Machine-learning estimates, not calculations

Task: estimate the ML-predicted r2SCAN+rVV10 result for a hexagonal zirconium(0001)/monoclinic xenon tetrafluoride (10-2) stack (remark: this method failed a lab check: work of separation).
Answer: work of separation 9.62 J/m^2

Q: What does ML-predicted r2SCAN+rVV10 give for a fluorite-type nickel disilicide (110)/rhombohedral lanthanum aluminate (11-20) stack (remark: this method failed a lab check: work of separation)?
A: The work of separation is 1.47 J/m^2.

Q: What does ML-predicted r2SCAN+rVV10 give for a tetragonal Zr3Si(100)/tetragonal Sr3Ti2O7(001) stack (remark: this method failed a lab check: work of separation)?
A: The work of separation is 2.09 J/m^2.

Task: estimate the ML-predicted r2SCAN+rVV10 result for Pm-3m TiRe(111) on Pm-3m FeNi3(111).
Answer: work of separation 4.7 J/m^2

Q: What does ML-predicted r2SCAN+rVV10 give for K(110) on VB(101) (CrB structure) (remark: this method has passed no lab check, and failed one on pairs that react)?
A: The work of separation is 1.17 J/m^2.

Task: estimate the ML-predicted r2SCAN+rVV10 result for a hexagonal SrIn2P2(0001)/trigonal magnesium chloride (0001) stack.
Answer: work of separation 0.18 J/m^2

Task: estimate the ML-predicted r2SCAN+rVV10 result for a perovskite NdRhO3(100)/monoclinic aluminum niobate (110) stack.
Answer: work of separation 1.66 J/m^2

Q: What does ML-predicted r2SCAN+rVV10 give for a WC-type molybdenum phosphide (10-10)/cubic LaCd(111) stack?
A: The work of separation is 2.76 J/m^2.

Task: estimate the ML-predicted r2SCAN+rVV10 result for a rhombohedral PtTe(0001)/tetragonal Sr4As2O(001) stack (remark: this method failed a lab check: work of separation).
Answer: work of separation 0.75 J/m^2

Q: What does ML-predicted r2SCAN+rVV10 give for Fd-3m SrPd2(111) on Pm-3m BaMoO3(100)?
A: The work of separation is 1.66 J/m^2.

Task: estimate the ML-predicted r2SCAN+rVV10 result for Fm-3m AcH2(111) on Im-3m Ra(110).
Answer: work of separation 0.51 J/m^2

Q: What does ML-predicted r2SCAN+rVV10 give for an orthorhombic Ru5Si3(010)/L12 NbRh3(100) stack?
A: The work of separation is 4.83 J/m^2.

Task: estimate the ML-predicted r2SCAN+rVV10 result for the barium fluoride (110) (fluorite structure)/ruthenium(0001) interface (remark: this method failed a lab check: a work of adhesion's change between two substrates).
Answer: work of separation 0.5 J/m^2

Q: What does ML-predicted r2SCAN+rVV10 give for a bcc vanadium(110)/orthorhombic zirconium pentatelluride (021) stack?
A: The work of separation is 2.25 J/m^2.

Task: estimate the ML-predicted r2SCAN+rVV10 result for a hexagonal aluminum diboride (0001)/cubic sodium selenide (110) stack (remark: this method failed a lab check: work of separation).
Answer: work of separation 0.71 J/m^2

Task: estimate the ML-predicted r2SCAN+rVV10 result for a hexagonal beryllium(10-11)/cubic indium phosphide (110) stack (remark: this method failed a lab check: work of separation).
Answer: work of separation 1.68 J/m^2